compound	space group	theory	hole mass (in the ab plane) [m_e]
ScGa2TlO6	R3, #146	ML-r2SCAN	3.8
Sr3RbAsO6	R-3c, #167	ML-r2SCAN	4.7
EuFr2H2Cl2	P63, #173	ML-r²SCAN+rVV10	38
GaBiSO6	P-31c, #163	ML-r²SCAN+U	0.84
melilite-type Be2Pr2SiO7	-	ML-r2SCAN	5.4
Sn2K2Ge2O7	P-3m1, #164	ML-r2SCAN	1.81
CdNa4I4	I4/m, #87	ML-r²SCAN+rVV10	4.1
BO	R-3m, #166	ML-r²SCAN+rVV10	1.58